compound  method  remark  estimated Tauc gap [eV]
amorphous Te34Ge29Al27Si10 oxide  ML-r2SCAN with HSE06's shift  a learned potential made the glass; this method failed a lab check  4.18
a-Ge0.08Sb0.22Te0.33Se0.37  ML-r2SCAN with HSE06's shift  a learned potential made the glass; this method failed a lab check  0.94